Estimated by a model fitted to DFT

Pm-3m ScPd3(100) on R-3m Bi2Te3(0001) by ML-predicted r2SCAN+rVV10 (remark: this method failed a lab check: work of separation) → separation work 1.5 J m-2